Estimated by a model fitted to DFT

Crystal, Space group, Case, Method, Result
orthorhombic HfO2, "Pca21, No. 29", complex of W incorporated on the Hf sublattice and an interstitial Mn atom, ML-HSE06, binding energy E_b (positive means attraction) for W_Hf^{••} + Mn_i^{•••••} → (W_Hf–Mn_i)^{•••••••} -1.33 eV
3C-SiC, F-43m, Bi on C's site next to C on Si's site, estimated HSE06, binding energy E_b (positive means attraction) for Bi_C^{•} + C_Si^{×} → (Bi_C–C_Si)^{•} 1.65 eV
monoclinic HfZrO4, "Pc, No. 7", "complex of P incorporated on the Hf sublattice and Y incorporated on the Zr sublattice, ordered alloy structure", surrogate HSE06, binding energy E_b (positive means attraction) for E_F = E_v + E_g/2 0.52 eV